Provenance: each value below was estimated by a machine-learned model emulating the named method, and none was calculated or measured. Some random noise has been added.

This section concerns the Scᵢ–Si_Zn center in zinc blende ZnTe, whose binding energy (positive if they attract) (between neutral defects) in ML-HSE06 is about 1.0 eV.
When a Bi–O defect pair (Bi$_\text{Ge}$–O$_\text{i}$) in zinc-blende SiGe (F-43m, modeled as an ordered alloy) is treated with ML-HSE06, the association energy (isolated defects minus complex) for neutral pair from neutral constituents is 0.47 eV.
Note on In(101) deposited over sulfur at 9.0 atoms per nm² on fluorite-structured CoSi$_2$(110) (remark: not checked against measurements): relaxed separation work with ML-r²SCAN is about 0.5 J m-2.
Next is copper at an interstitial site paired with substitutional cadmium in Si, where ML-HSE06 puts the complex binding energy (energy cost of separating the pair) for neutral pair from neutral constituents at 1.66 eV.
[ML-HSE06] The complex binding energy for neutral defects (energy released on pairing) for the Nb_i–Al_i pair in 2H-MoS2 (#194) is 0.79 eV.
